{"formula": "Sr3InGaSi2", "sg": "Imm2", "xc": "ML-r²SCAN", "average imaginary part of the interband relative permittivity (800–2500 nm)": 8.3}
{"formula": "Al2Cu4NiGe2", "sg": "Fd-3m", "xc": "ML-r²SCAN", "average imaginary part of the interband relative permittivity (800–2500 nm)": 42.3}
{"formula": "VAuZn2", "sg": "#123", "xc": "ML-r²SCAN", "average imaginary part of the interband relative permittivity (800–2500 nm)": 32.8}
{"formula": "PdBiSr", "sg": "#69", "xc": "ML-r²SCAN", "average imaginary part of the interband relative permittivity (800–2500 nm)": 14.1}
{"formula": "V7Co5Ni7Pt8", "sg": "Imm2", "xc": "ML-r²SCAN", "average imaginary part of the interband relative permittivity (800–2500 nm)": 53.7}
{"formula": "Ag5Au4Ba", "sg": "#123", "xc": "ML-r²SCAN", "average imaginary part of the interband relative permittivity (800–2500 nm)": 35.9}
{"formula": "TbPtKO6", "sg": "#156", "xc": "ML-r²SCAN", "average imaginary part of the interband relative permittivity (800–2500 nm)": 3.8}
{"formula": "CaNi2Sb2", "sg": "#139", "xc": "ML-r²SCAN", "average imaginary part of the interband relative permittivity (800–2500 nm)": 16.2}